Machine-learning estimates, not calculations

| formula | space group | case | method | remark | result |
|---|---|---|---|---|---|
| HfO2 | Pca21 | substitutional Si on the Hf site immediately neighbouring an interstitial Ni atom | estimated HSE06 | shallow levels aren't counted | +3/+2 ionization level above the VBM 1.38 eV |
| GaP | - | Hf atom at an interstitial site with charge +1, zinc-blende | ML-r2SCAN | - | diffusion barrier 1.91 eV |
| 3C-SiC | - | Ti in place of one C atom paired with a Li atom at an interstitial site | ML-predicted HSE06 | - | binding energy with the Fermi level at mid-gap 0.51 eV |
| bulk hexagonal BN | - | O on the N sublattice directly beside interstitial Li | ML-HSE06 | - | binding energy (positive if they attract) (O_N(0) + Li_i(-1) → O_N–Li_i(-1)) 1.67 eV |
| cubic Y2O3 | - | complex of substitutional boron on the yttrium sublattice and fluorine in place of one oxygen atom | surrogate HSE06 | shallow levels aren't counted | E_C − ε(-1/-2) 0.21 eV |
| HfZrO4 | Pc | nearest-neighbour pair of one Li atom in place of a host Hf atom and the Si_Zr substitutional defect, an ordered alloy | estimated HSE06 | shallow levels aren't counted | +1/0 level relative to the VBM 0.92 eV |
| cubic ZnSe | - | Cl-on-Se substitution with Lu on the Zn sublattice as its nearest neighbour | surrogate HSE06 | - | binding energy for E_F pinned at the conduction band's bottom 0.13 eV |
| wurtzite GaN | - | nearest-neighbor pair of interstitial Be and a Ti_Ga substitution | ML-HSE06 | shallow levels aren't counted | ε(+2/+1) above the valence band maximum 2.88 eV |
| tetragonal SrTiO3 | - | selenium at an oxygen site paired with a vacancy on the strontium site | surrogate HSE06 | - | fixed-charge binding energy (q = +2) 1.74 eV |
| TiO2 | I41/amd | Ge interstitial [+2], anatase | estimated r2SCAN | - | diffusion barrier 1.09 eV |
| sphalerite (ZnS) | - | nearest-neighbor pair of an extra, interstitial Zn atom and O at a S site | ML-estimated HSE06 | shallow levels aren't counted | +2/0 thermodynamic level (from VBM) 2.22 eV |
| Rh | - | In(Rh) diffusing via V(Rh), fcc | ML-predicted r2SCAN | - | migration barrier 2.07 eV |